A fitted model's guesses for possibly hypothetical materials (not first-principles results):

Calculations on Ca2SeF2 in R-3c with ML-r2SCAN+rVV10 yield a distance to the next valence band of 0.004 eV. Calculations on triclinic Re20H26N4 in P-1 with ML-r2SCAN+rVV10 yield a distance to the next valence band of 0.066 eV. With ML-r²SCAN, we obtain for tetragonal W2NdTlO8 in P4/nnc a distance to the next valence band of 0.001 eV. Calculations on orthorhombic calcium diphosphate (Ca2P2O7) in Cmcm with ML-r²SCAN yield a distance to the next valence band of 0.022 eV. With ML-r2SCAN+rVV10, we obtain for Tl2(OH)I in P21/m a distance to the next valence band of 0.135 eV. Calculations on Al4HF6 in Pmn21 with ML-r2SCAN+rVV10 yield a distance to the next valence band of 0.284 eV. Calculations on tetragonal TaLaLiRbO5 in P4/nmm with ML-r²SCAN yield a distance to the next valence band of 0.017 eV. Calculations on monoclinic RhAsSb in P2_1/c with ML-r²SCAN yield a distance to the next valence band of 0.272 eV. With ML-r²SCAN, we obtain for triclinic W3YK3O12 in P-1 a distance to the next valence band of 0.002 eV. Calculations on orthorhombic SiPS in Pnna with ML-r2SCAN+rVV10 yield a distance to the next valence band of 0.002 eV. Calculations on Rb2CsYTe6 in Fm-3m with ML-r²SCAN yield a distance to the next valence band of 0.005 eV. With ML-r²SCAN, we obtain for monoclinic NpSc2AuO8 in C2/m a distance to the next valence band of 0.359 eV.